Estimates for ideal, clean interfaces

Within estimated r²SCAN+rVV10, tetragonal copper indium diselenide (110) on top of orthorhombic calcium bromide (010) is found to have a work of separation per unit area of 0.3 J/m².
tetragonal dicobalt boride (211) on top of tetragonal copper aluminum disulfide (110) was studied in estimated r²SCAN+rVV10 (remark: this method failed a lab check: work of separation), where its work of separation per unit area equals 1.7 J/m².
Fm-3m CoSi2(110) on Fm-3m Pd(100) was studied in estimated r²SCAN+rVV10, where its work of separation per unit area equals 4.3 J/m².
Within estimated r²SCAN+rVV10, orthorhombic Ge₂ON₂(110) on top of tetragonal CuBSe₂(101) is found to have a work of separation per unit area of 1.1 J/m².